compound & space group & functional & onset of direct absorption at 10 per μm [eV] \\
\hline
K$_{3}$La$_{2}$ScS$_{6}$ & C2/m & ML-r2SCAN shifted to the HSE06 gap + spin-orbit coupling & 3.65 \\